- AlFe48Sn7Pt21Au3 in P6_3/mmc, Pt–Sn exchange defect, charge: 0: ML-DFT-r2SCAN energy required to interchange two atoms on nearby lattice sites 0.51 eV
- Ni2HgSnSe4 in I-42m, Ni–Hg exchange defect, charge: 0: ML-r²SCAN+rVV10 energy required to interchange two atoms on nearby lattice sites 0.44 eV
- SrMgB2O5 in Pbca, Mg–B exchange defect, charge: 0: ML-r²SCAN+U energy required to interchange two atoms on nearby lattice sites 2.75 eV
- MgP3 in Im-3, P and Mg on each other's sites, charge: 0: ML-DFT-r2SCAN energy required to interchange two atoms on nearby lattice sites 2.72 eV
- Na2ZrGe2O7 in C2, Zr–Na exchange defect, charge: 0: ML-DFT-r2SCAN energy required to interchange two atoms on nearby lattice sites 2.46 eV
- Sb3Ga2 in P4/mbm, Ga–Sb exchange defect, charge: 0: ML-DFT-r2SCAN energy required to interchange two atoms on nearby lattice sites 1.03 eV
- EuPdPb2 in Cmcm, Eu–Pb exchange defect, charge: 0: ML-DFT-r2SCAN energy required to interchange two atoms on nearby lattice sites 1.31 eV
- CaZnPF in P4/nmm, Ca and Zn on each other's sites, charge: 0: ML-DFT-r2SCAN energy required to interchange two atoms on nearby lattice sites 4.49 eV
- pyrochlore Y2V2O7, V–Y exchange defect, charge: 0: ML-r²SCAN+U energy required to interchange two atoms on nearby lattice sites 2.14 eV
- Zn2V2O7 in P21/c, Zn and V on each other's sites, charge: 0: ML-r²SCAN+U energy required to interchange two atoms on nearby lattice sites 2.81 eV
- BaGa2O4 in Pnma, Ba–Ga exchange defect, charge: 0: ML-DFT-r2SCAN energy required to interchange two atoms on nearby lattice sites 5.00 eV
- C9H17NO6 in P21, N and O on each other's sites, charge: 0: ML-r²SCAN+rVV10 energy required to interchange two atoms on nearby lattice sites 1.47 eV
- Cu3TiNi2 in Fd-3m, Cu–Ti exchange defect, charge: 0: ML-DFT-r2SCAN energy required to interchange two atoms on nearby lattice sites 0.87 eV
- Zn2Ir9W4Au9 in P4/mmm, Ir and Zn on each other's sites, charge: 0: ML-DFT-r2SCAN energy required to interchange two atoms on nearby lattice sites 0.06 eV
- Cs2Ti(IO3)6 in R-3, O and Ti on each other's sites, charge: 0: ML-DFT-r2SCAN energy required to interchange two atoms on nearby lattice sites 7.26 eV
- MgCd2ZnS4 in I-42m, Cd–Zn exchange defect, charge: 0: ML-DFT-r2SCAN energy required to interchange two atoms on nearby lattice sites -0.05 eV
- Lu7YO12 in I212121, Y and O on each other's sites, charge: 0: ML-DFT-r2SCAN energy required to interchange two atoms on nearby lattice sites 9.16 eV
- Ac4GeTe7 in P-3m1, Ac–Ge exchange defect, charge: 0: ML-r²SCAN+rVV10 energy required to interchange two atoms on nearby lattice sites 0.04 eV
- Er5Pd2Au in P4/ncc, Au and Pd on each other's sites, charge: 0: ML-DFT-r2SCAN energy required to interchange two atoms on nearby lattice sites 0.23 eV
- TaRu2 in Pnma, Ru–Ta exchange defect, charge: 0: ML-DFT-r2SCAN energy required to interchange two atoms on nearby lattice sites 1.24 eV
- MgSb2O6 in P42/mnm, Mg and Sb on each other's sites, charge: 0: ML-r²SCAN+U energy required to interchange two atoms on nearby lattice sites 2.57 eV
- Y2ZrTa10N9 in P-3m1, Y–Zr exchange defect, charge: 0: ML-DFT-r2SCAN energy required to interchange two atoms on nearby lattice sites -0.10 eV
- ZrNi4Sb in F-43m, Ni–Sb exchange defect, charge: 0: ML-DFT-r2SCAN energy required to interchange two atoms on nearby lattice sites 1.06 eV
- TbHg2 in P6/mmm, Hg–Tb exchange defect, charge: 0: ML-DFT-r2SCAN energy required to interchange two atoms on nearby lattice sites 2.29 eV
- KLu2F7 in Cmmm, K–Lu exchange defect, charge: 0: ML-DFT-r2SCAN energy required to interchange two atoms on nearby lattice sites 2.12 eV
- TiFeP in Pnma, Fe–Ti exchange defect, charge: 0: ML-DFT-r2SCAN energy required to interchange two atoms on nearby lattice sites 2.29 eV
- In2SnS in I-42d, Sn–In exchange defect, charge: 0: ML-r²SCAN+rVV10 energy required to interchange two atoms on nearby lattice sites 0.75 eV
- Zr2SiSn2GeO12 in P4bm, Sn–Si exchange defect, charge: 0: ML-DFT-r2SCAN energy required to interchange two atoms on nearby lattice sites -0.34 eV
- Rh2Au in Pnma, Rh–Au exchange defect, charge: 0: ML-DFT-r2SCAN energy required to interchange two atoms on nearby lattice sites 0.09 eV
- CaCo6Ga6 in Immm, Co–Ga exchange defect, charge: 0: ML-DFT-r2SCAN energy required to interchange two atoms on nearby lattice sites 0.58 eV
- ZrGeO4 in I4_1/amd, Ge–Zr exchange defect, charge: 0: ML-DFT-r2SCAN energy required to interchange two atoms on nearby lattice sites 4.31 eV
- NaPtSi in P2_13, Pt–Si exchange defect, charge: 0: ML-DFT-r2SCAN energy required to interchange two atoms on nearby lattice sites 2.07 eV